Estimates for ideal, clean interfaces

With ML-estimated r2SCAN+rVV10, we obtain for the B-ended MoB2 (0001)–Ba (110) interface (remark: this method has passed no lab check, and failed one on pairs that react) a work of interfacial separation per unit area of 2.85 J/m2.